crystal & space group & system & theory & remark & result \\
\hline
CaF₂ & P6₃/mmc, No. 194 & - & ML-r2SCAN+rVV10 & - & mean linear CTE at room temperature 20.2 ppm/K \\
P-3m1 PtS2(0001) on P21/c Ba2Bi2O5(100) & - & - & ML-r2SCAN+rVV10 with HSE06 band edges & - & valence band offset (PtS₂ relative to Ba₂Bi₂O₅) 0.31 eV \\
CaSb4Ga & F-43m & (100) surface & ML-DFT-r2SCAN & - & WF 4.25 eV \\
C₆H₄AgNO₂ & P2₁/c, No. 14 & - & ML-r2SCAN+rVV10 & - & CBM effective mass 3.8 m_0 \\
amorphous Te87Au13 oxide & - & - & ML-DFT-r2SCAN & a learned potential made the glass & static dielectric constant 23.5 \\
AlAsSb (Sb fraction 0.125)/GaAs interface, (110) orientation, at the in-plane lattice constant of In₀.₂₇Ga₀.₇₃As & - & - & ML-HSE06+SOC & this method failed a lab check & valence band offset (AlAs₀.₈₇₅Sb₀.₁₂₅ relative to GaAs) -0.41 eV \\
Y7Mg3Ag12Pt14 & Pmmm & - & ML-DFT-r2SCAN & - & bulk modulus 126 GPa \\
Re₄Mn₃Sb₅S₈(100) surface & F4̄3m, No. 216 & - & ML-DFT-r2SCAN & - & ΔE_N* (r2SCAN) 0.70 eV \\
W₄ZrY₇N₁₆(100) surface & P1̄, No. 2 & - & ML-r2SCAN+rVV10 & - & valence band maximum below the vacuum level 3.27 eV \\
CuMg2GaSe4 & I-42m & - & ML-DD-RSH-CAM with spin-orbit coupling & - & predicted electronic band gap 2.97 eV \\
BiNa₃F₆ & P2₁/c, No. 14 & - & ML-DFT-r2SCAN & - & heat of formation -2.83 eV atom⁻¹ \\
Sb₃AsO₆ & P2₁, No. 4 & - & ML-r2SCAN+rVV10 & - & predicted electronic band gap 3.12 eV \\